These calculated values have been blurred a little, so none is exact.

For Pb in place of Ge or Si at the interface of Si on Si0.75Ge0.25(001) (1.66×10¹⁴ per cm²) (remark: the alloy is an ordered stand-in), the segregation energy from bulk Si at the approximate DFT (r2SCAN) level of theory is -0.1 eV.
For Ge replacing Al, Ga or In at the interface of In0.5Al0.5As grown on (001) In0.5Ga0.5As (impurity sheet density 1.44×10¹⁴ cm⁻²), we find the approximate hybrid DFT (HSE06) interfacial segregation energy relative to bulk In0.5Ga0.5As to be 0.04 eV.
The approximate DFT (r2SCAN) value of the interfacial segregation energy relative to bulk Si0.75Ge0.25 for Al in place of Ge or Si at the interface of Si0.75Ge0.25 on Si(110) (1.19×10¹⁴ per cm²) (remark: the alloy is an ordered stand-in) is about 0.02 eV.
For Cu as an interstitial at the interface of GaAs on Ge(001) (1.55×10¹⁴ per cm²) (remark: another sort of site lies lower), we find the approximate DFT (r2SCAN) segregation energy from bulk Ge to be about -0.08 eV.
Result for Al incorporated on Ge or Si sites at the boundary between the Si0.5Ge0.5 layer and the underlying Si(001) (impurity sheet density 1.69×10¹⁴ cm⁻²) (remark: the alloy is an ordered stand-in), approximate DFT (r2SCAN) level, interfacial segregation energy relative to bulk Si0.5Ge0.5: about 0.03 eV.
If approximate hybrid DFT (HSE06) is used for the Si0.5Ge0.5/Si(110) interface containing Na interstitials (impurity sheet density 1.19×10¹⁴ cm⁻²) (remark: the alloy is an ordered stand-in), the resulting interfacial segregation energy relative to bulk Si0.5Ge0.5 is -0.04 eV.
The predicted interfacial segregation energy relative to bulk Si0.75Ge0.25 for Be incorporated on Ge or Si sites at the boundary between the Si0.75Ge0.25 layer and the underlying Si(110) (impurity sheet density 1.19×10¹⁴ cm⁻²) (remark: the alloy is an ordered stand-in), using approximate hybrid DFT (HSE06), is about 0.1 eV.
Note that the approximate DFT (r2SCAN) interfacial segregation energy relative to bulk In0.25Ga0.75As for Cd replacing Ga or In at the interface of In0.25Ga0.75As grown on GaAs(001) (impurity sheet density 0.78×10¹⁴ cm⁻²) is 0.1 eV.
For the interfacial segregation energy relative to bulk Al0.25Ga0.75As of Ge replacing Al or Ga at the interface of Al0.25Ga0.75As grown on GaAs(001) (impurity sheet density 1.56×10¹⁴ cm⁻²), approximate hybrid DFT (HSE06) yields 0.00 eV.
Approximate DFT (r2SCAN) | As replacing P at the interface between In0.5Al0.5P and the In0.5Ga0.5P(001) substrate (impurity sheet density 1.55×10¹⁴ cm⁻²) | interfacial segregation energy relative to bulk In0.5Ga0.5P | 0.06 eV
What does approximate DFT (r2SCAN) give for the interfacial segregation energy relative to bulk GaAs of Zn replacing Ga or In at the interface of In0.25Ga0.75As grown on GaAs(001) (impurity sheet density 0.78×10¹⁴ cm⁻²)? about -0.2 eV.
Note on As in place of Ge or Si at the interface of Si0.5Ge0.5 on Si(001) (1.69×10¹⁴ per cm²) (remark: the alloy is an ordered stand-in): segregation energy from bulk Si with approximate DFT (r2SCAN) is -0.04 eV.
